Estimates from a network trained on simulations:

When a neutral Zn vacancy in Hg2ZnO3 (Cc) (Zn-rich) is calculated with ML-r²SCAN+rVV10, the E_form is 5.25 eV.